In place of calculations or measurements, all entries below give a machine-learned model's estimate of what the named method would yield. Some random noise has been added.

At the ML-predicted r2SCAN level, the separation energy per unit area (after relaxation, impurity kept on the side that minimizes the energy) for the Hf(0001)-on-ZrO2(210) (polar orthorhombic hafnia structure) interface carrying H at a dose of 6.0e14 cm^-2 (remark: not checked against measurements) is 1.53 J/m2.
Estimated impurity-modified work of separation for the interface between RuAl(110) and Hf-ended SrHfO3(101) (orthorhombic perovskite structure) containing Cl impurities at 9.8e14 cm⁻² (remark: not checked against measurements) (ML-predicted r2SCAN): 0.2 J/m².
[ML-predicted HSE06] The binding energy (cost of moving the two defects far apart, all species neutral) for the nearest-neighbour configuration of Cu occupying one B site and La occupying one B site in cubic BN is about 0.1 eV.
For the binding energy (energy released when two neutral defects form a neutral pair) for Si containing the Cl interstitial and Cu at an interstitial site as nearest neighbours, the ML-predicted HSE06 value is about -0.1 eV.
Applied to the complex formed when interstitial Cu joins a single AlV defect in Si, ML-predicted HSE06 gives the trap binding energy (last interstitial only, all species neutral, positive if trapped) as about 3.22 eV.
As for the Pd(001)/Pd-ended PdCoO2(0001) (delafossite structure) interface with 4.9 Cl atoms per square nanometre (remark: this method has passed no lab check, and failed one on pairs that react), the relaxed separation work with ML-predicted r2SCAN+rVV10 comes out at about 1.1 J/m2.
ML-predicted HSE06 predicts the binding energy of the added interstitial for the Ni interstitial bound to the BiV cluster in germanium (remark: all defects neutral) to be 2.65 eV.
With the ML-predicted HSE06 functional, the defect binding energy (pair and separate parts all uncharged, positive means bound) for a monovacancy next to Mn on the Ge sublattice in Ge works out to about 1.5 eV.
With ML-predicted HSE06, the binding energy (neutral pair relative to its separate neutral parts, positive if bound) for a defect pair in silicon with the Al-on-Si substitution next to Mo on a host lattice site is 0.0 eV.
Using ML-predicted r2SCAN, we find that the segregation energy (dopant energy at the best interface site minus that inside the semiconductor) for the Pd_i defect at the interface of Ni2Ge on Si(110) (remark: an idealized interface) is -1.9 eV.
Evaluating the defect-pair binding energy (all species neutral, positive for attraction) for a complex of substitutional Cd on the Cu site and Al at a site normally held by Cu at nearest-neighbour separation in cuprite Cu2O with ML-predicted HSE06 gives 1.3 eV.
ML-predicted r2SCAN+rVV10 | Zn(0001) bonded to B-ended W2B(001) (CuAl2 structure) with F at a coverage of 3/4 ML in between (remark: this method has passed no lab check, and failed one on pairs that react) | relaxed work of adhesion | 0.7 J/m2
